LaC₂ on top of Si(111), with segregated Te by ML-r²SCAN with HSE06 band edges (remark: this method failed a lab check) → electron Schottky barrier 0.31 eV
amorphous Ni60As40 oxynitride with 22% N by ML-r²SCAN with HSE06's shift (remark: a learned potential made the glass; this method failed a lab check) → estimated Tauc bandgap E_g 3.44 eV
amorphous Zn43Al20W21Si16 oxide by ML-r²SCAN with HSE06's shift (remark: a learned potential made the glass; this method failed a lab check) → estimated Tauc bandgap E_g 4.37 eV
HfSnTe₄ (Cmc2₁, No. 36), Te vacancy (Va_{Te}) diffusion, ion charge: -2, path: the easiest by ML-HSE06 on a learned potential's paths → barrier height for migration 1.07 eV
(1 0 0) Nb₅BeSi₂ surface (I4/mcm, No. 140) by ML-r2SCAN → work function φ 4.15 eV
glassy Ta₁₇.₅Y₁₂.₅Al₅.₃Sr₂.₇O₃₉.₇N₂₂.₃ by ML-r2SCAN (remark: a learned potential made the glass) → estimated E_g including tail states 2.90 eV
glassy titanium-lanthanum-boron-nitrogen (33 at.% Ti, 7 at.% La, 4 at.% B and 56 at.% N) by ML-r2SCAN (remark: a learned potential made the glass) → material density 4.66 g/cc
BeCu on β-Ga2O3(100) by ML-r²SCAN with HSE06 band edges (remark: this method failed a lab check) → electron Schottky barrier 0.04 eV